{"formula": "MnF2(100)/BaWO4(112)", "xc": "ML-r2SCAN+rVV10", "remark": "this method failed a lab check", "work of separation W_sep [J m⁻²]": 0.86}
{"formula": "CaI2(0001)/WTe2(001)", "xc": "ML-r2SCAN+rVV10", "remark": "this method failed a lab check", "work of separation W_sep [J m⁻²]": 0.20}
{"formula": "MgH2(110)/Ge(100)", "xc": "ML-r2SCAN+rVV10", "remark": "this method failed a lab check", "work of separation W_sep [J m⁻²]": 1.03}
{"formula": "HfSiO4(110)/K2PtCl6(111)", "xc": "ML-r2SCAN+rVV10", "remark": "this method failed a lab check", "work of separation W_sep [J m⁻²]": 0.29}
{"formula": "Pnma Ru2Si(010) on P42/mmc PtS(101)", "xc": "ML-r2SCAN+rVV10", "remark": "this method failed a lab check", "work of separation W_sep [J m⁻²]": 2.49}
{"formula": "I4/mcm Ta2B(101) on P42/mnm GeO2(100)", "xc": "ML-r2SCAN+rVV10", "remark": "this method failed a lab check", "work of separation W_sep [J m⁻²]": 3.27}
{"formula": "HfMo2(111)/Ag3AsS4(010)", "xc": "ML-r2SCAN+rVV10", "remark": "this method failed a lab check", "work of separation W_sep [J m⁻²]": 3.99}
{"formula": "P63/mmc BaAgP(10-12) on Fm-3m ZrO2(110), fit 2", "xc": "ML-r2SCAN+rVV10", "remark": "this method failed a lab check", "work of separation W_sep [J m⁻²]": 1.13}
{"formula": "P63/mmc Co(0001) on P4/mmm CoPt(100)", "xc": "ML-r2SCAN+rVV10", "remark": "this method failed a lab check", "work of separation W_sep [J m⁻²]": 4.48}
{"formula": "NbPd3(112)/Si3Ge(112) [diamond structure (110)]", "xc": "ML-r2SCAN+rVV10", "remark": "this method failed a lab check", "work of separation W_sep [J m⁻²]": 3.41}
{"formula": "P4/mbm YB4(100) on P63/mmc AgAlO2(11-20)", "xc": "ML-r2SCAN+rVV10", "remark": "this method failed a lab check", "work of separation W_sep [J m⁻²]": 2.53}
{"formula": "R-3m Y2C(10-14) on Fm-3m SrS(100)", "xc": "ML-r2SCAN+rVV10", "remark": "this method failed a lab check", "work of separation W_sep [J m⁻²]": 0.67}